Machine-learning estimates, not calculations

| Compound | Space group | System | Method | Remark | Result |
|---|---|---|---|---|---|
| baddeleyite (ZrO2) | - | P substituting for O paired with Sc at a site normally held by Zr at nearest-neighbour distance | ML-predicted HSE06 | shallow levels aren't counted | energy of the +4/+2 transition above the valence band top 2.42 eV |
| sphalerite ZnSe | - | Ga_Se substitution next to a Sr atom occupying a Zn site | ML-estimated HSE06 | shallow levels aren't counted | 0/-1 level relative to the VBM 1.31 eV |
| A-type La2O3 | - | N on the O sublattice with the C-on-O substitution as its nearest neighbour | surrogate HSE06 | shallow levels aren't counted | transition level above valence band (+3/+1) 3.15 eV |
| cubic CeO2 | - | single Y atom replacing Ce and the Ni_Ce substitutional defect on neighbouring sites | ML-estimated HSE06 | shallow levels aren't counted | ε(-3/-4) − E_V 3.52 eV |
| m-HfO2 | - | nearest-neighbor pair of interstitial nitrogen and barium replacing a hafnium atom | ML-estimated HSE06 | shallow levels aren't counted | E(+1/0) − E_VBM 1.65 eV |
| HfZrO4 | Pc | W on the Hf site next to the Zr vacancy, an ordered alloy | estimated HSE06 | shallow levels aren't counted | transition level for -3/-4 relative to the VBM 4.31 eV |
| bulk 2H-WSe2 | - | nearest-neighbor pair of a F interstitial and substitutional N on the Se sublattice | surrogate HSE06 | shallow levels aren't counted | energy of the 0/-1 transition above the valence band top 0.13 eV |
| crystalline InGaZnO4, with Ga and Zn ordered in rows | - | nearest-neighbour pair of Zn on the Ga sublattice and Ba at a site normally held by Ga | estimated HSE06 | shallow levels aren't counted | -1/-2 ionization level above the VBM 1.68 eV |
| alpha-Al2O3 | R-3c | first-neighbour pair formed by Ca occupying one Al site and a single W atom replacing Al | ML-HSE06 | shallow levels aren't counted | +1/0 charge-state transition energy above the VBM 3.88 eV |
| 3C-SiC | - | nearest-neighbor pair of an extra, interstitial Ni atom and Cu at a Si site | ML-estimated HSE06 | shallow levels aren't counted | thermodynamic charge transition level (+1/0) from the valence band 0.2 eV |
| rutile SnO2 | - | nearest-neighbor pair of La at a Sn site and substitutional F on the O sublattice | estimated HSE06 | shallow levels aren't counted | +2/+1 thermodynamic level (from VBM) 0.08 eV |
| bixbyite In2O3 | Ia-3 | C atom occupying an In site paired with Nb in place of one In atom | estimated HSE06 | shallow levels aren't counted | thermodynamic +3/+2 level above the valence band 2.44 eV |
| wurtzite GaN | P63mc | Y replacing a Ga atom beside Mn at a Ga site | surrogate HSE06 | shallow levels aren't counted | ε(0/-1) − E_V 1.76 eV |
| diamond (C) | - | Be on the C site next to a Cl atom at an interstitial site | ML-HSE06 | shallow levels aren't counted | ε(+1/0) referenced to the valence band edge 1.27 eV |
| zinc-blende GaAs | F-43m | first-neighbour pair formed by one Cl atom in place of a host As atom and a single Sb atom replacing Ga | ML-predicted HSE06 | shallow levels aren't counted | transition level above valence band (+1/0) 1.16 eV |
| bulk 2H-MoS2 | - | carbon at a sulfur site paired with iodine in place of one sulfur atom | ML-estimated HSE06 | shallow levels aren't counted | E(+1/0) − E_VBM 0.23 eV |
| zinc-blende SiGe | F-43m | P on Ge's site next to interstitial Fe, an ordered alloy | ML-predicted HSE06 | shallow levels aren't counted | +1/0 level, VBM-referenced 1.1 eV |
| zircon-type HfSiO4 | - | Ta substituting for Si in the first coordination shell of Mg on the Si sublattice | estimated HSE06 | shallow levels aren't counted | +2/+1 charge-state transition energy above the VBM 0.27 eV |
| zinc-blende AlAs | - | nearest-neighbor pair of a C_Al substitution and bromine on the arsenic site | surrogate HSE06 | shallow levels aren't counted | +1/0 thermodynamic level (from VBM) 1.63 eV |
| fluorite CaF2 | - | Li_Ca substitutional defect and the Co_i defect on neighbouring sites | surrogate HSE06 | shallow levels aren't counted | position of the 0/-1 level above the VBM 7.63 eV |
| zinc-blende InP | - | 1NN complex of an interstitial Cr atom with the Si_In substitutional defect | ML-predicted HSE06 | shallow levels aren't counted | +2/+1 level, VBM-referenced 0.68 eV |
| α-quartz SiO2 | - | Zn-on-Si substitution with Ga on the Si sublattice as its nearest neighbour | estimated HSE06 | shallow levels aren't counted | transition level above valence band (0/-1) 1.8 eV |
| monoclinic Ga2O3 | - | Ti_Ga-Ga_i pair | surrogate HSE06 | shallow levels aren't counted | position of the +4/+3 level above the VBM 2.2 eV |
| wurtzite ZnO | - | Ca on Zn's site next to interstitial C | ML-HSE06 | shallow levels aren't counted | +2/+1 charge-state transition energy above the VBM 1.08 eV |
| c-Si | - | complex of interstitial vanadium and a substitutional sulfur dopant | surrogate HSE | shallow levels aren't counted | E(2+/+) - E$_{VBM}$ 0.04 eV |
| bulk hexagonal BN | - | K interstitial and N at a site normally held by B on neighbouring sites | surrogate HSE06 | shallow levels aren't counted | +2/+1 thermodynamic level (from VBM) 0.43 eV |
| zinc-blende GaP | - | Cr atom at an interstitial site beside Y at a Ga site | ML-predicted HSE06 | shallow levels aren't counted | +2/+1 charge-state transition energy above the VBM 0.24 eV |
| tungstenite (WS2) | P63/mmc | nearest-neighbour pair of Li at a site normally held by W and a single C interstitial | estimated HSE06 | shallow levels aren't counted | (0/-1) level measured from the valence band maximum 0.44 eV |
| wurtzite AlN | - | W substituting for Al beside Se in place of one N atom | estimated HSE06 | shallow levels aren't counted | transition level above valence band (0/-1) 4.79 eV |
| zinc-blende ZnS | - | La on Zn's site next to interstitial S | ML-HSE06 | shallow levels aren't counted | +1/-1 thermodynamic level (from VBM) 2.7 eV |
| cuprite Cu2O | - | S occupying one O site as a nearest neighbour of Si substituting for Cu | estimated HSE06 | shallow levels aren't counted | ε(+1/0) − E_V 1.42 eV |
| rutile TiO₂ | - | pair made of a vanadium interstitial defect and a nitrogen interstitial defect | estimated HSE | shallow levels aren't counted | charge-state transition level (+2/+1) referenced to the VBM 2.03 eV |